Estimates, from a fitted model

# ML-estimated E_g [eV]; ML-estimated zero-frequency dielectric constant; ML-estimated temperature of fusion [K]; ML-estimated bulk modulus K [GPa]; ML-estimated Debye temperature Θ_D [K]
GeSbO$_2$Br 2.87 16.8 765 28.1 210
Mg$_{0.2}$Zn$_{0.8}$WO$_4$ 3.81 14.5 1423 154 380
SiC$_{0.85}$Al$_{0.15}$ 2.44 11.1 2345 190 980
PrAgTe$_2$ 1.14 19.0 1401 46.2 190
Ag$_{2.05}$Fe$_{0.98}$Ge$_{0.9405}$Si$_{0.0495}$Se$_4$ 1.31 11.7 958 52 190
Cl$_2$H$_2$NaO$_9$P 7.43 5.5 464 24.2 330
KNa3PbO4 (P-1) 2.35 8.8 1046 43.4 290
Li$_2$Sc$_2$GeS$_6$ 2.63 13.0 1287 46.5 350
Ba$_{0.99}$Sr$_{0.01}$Mg$_2$Sb$_2$ 1.18 14.2 1536 36.4 260
Rb$_2$TiBr$_2$Cl$_4$ 1.95 8.6 775 14.6 160
Cs2Hg0.96Cd0.04Sn3Se8 1.93 11.4 917 17.6 140
BaCl1.98F0.02 7.85 7.5 1185 32.4 210
Li$_5$Dy$_3$P$_2$O$_{12}$ 6.77 11.0 1625 108 490
Ba$_2$BeGe$_2$O$_7$ 5.34 8.8 1781 91 390
CsNa$_2$As 0.70 17.0 871 19.7 170
NiO$_{0.98}$F$_{0.02}$ 3.86 12.0 2201 190 600
Mn$_4$As$_{0.03}$P$_{1.97}$Cl$_3$ 1.99 10.9 1000 37.9 270
InAs0.9Bi0.1 (F-43m) 0.23 16.2 1012 60 230
In$_{1.97}$Cu$_{0.03}$Se$_{2.99}$ 1.57 13.1 1159 31.8 180
Rb2ZrPt3Se6 1.14 13.2 1237 27.4 150
SrEr2Ni0.9Mg0.1O5 2.67 19.0 2259 145 390
In$_2$B(PS$_4$)$_3$ 3.16 8.1 938 21.4 230
CrBi$_2$Cl$_2$O$_{11}$ 2.95 15.8 694 36.5 230
CsAl3O5 6.80 8.3 1889 81 470